Estimated by a model fitted to DFT

- ferroelectric orthorhombic HfO2, first-neighbour pair formed by substitutional Zr on the Hf site and Cu at an interstitial site: estimated HSE06 binding energy for E_F pinned at the conduction band's bottom 0.12 eV
- 4H-SiC [P63mc], B_Si-F_Si complex: surrogate HSE06 complex binding energy, B_Si(-1) + F_Si(0) → B_Si–F_Si(-1) 0.62 eV
- tetragonal SrTiO3, interstitial Co next to interstitial Ni: ML-estimated HSE06 E_B (neutral) 0.15 eV
- InGaZnO4 [P2/m], Al_Zn substitution next to substitutional boron on the zinc sublattice, an ordered alloy: ML-predicted HSE06 binding energy of the neutral pair -0.21 eV
- cubic BN, complex of tungsten on the boron site and a cobalt atom at an interstitial site: ML-HSE06 reaction energy gain for W_B(+2) + Co_i(+1) → W_B–Co_i(+3) -0.94 eV
- β-Ga2O3, substitutional Cl on the O sublattice paired with Li at a Ga site: ML-HSE06 binding energy (positive if they attract) (Cl_O(+1) + Li_Ga(+1) → Cl_O–Li_Ga(+2)) 0.79 eV
- bixbyite In2O3, La replacing an In atom paired with a F_i interstitial: ML-HSE06 binding energy with pair and constituents neutral 0.57 eV
- wurtzite AlN, extra Fe atom between lattice sites as a nearest neighbour of Mo substituting for Al: estimated HSE06 binding energy (positive if they attract) (Fermi level at mid-gap) 0.31 eV
- tungstenite (WS2) [P63/mmc], nearest-neighbor pair of a N atom occupying a S site and Ge at a W site: estimated HSE06 binding energy for E_F pinned at mid-gap -0.49 eV
- zinc-blende GaP, cadmium substituting for gallium paired with tin at a gallium site: ML-HSE06 binding energy (positive if they attract) (between neutral defects) 2.58 eV
- wurtzite GaN, 1NN complex of a single Co interstitial with a single Mg atom replacing Ga: estimated HSE06 binding energy for E_F pinned at the valence band's top 1.53 eV
- 2H-MoS2 [P63/mmc], Fe on Mo's site next to Nb on Mo's site: ML-estimated HSE06 binding energy when E_F lies at the conduction band's bottom -0.13 eV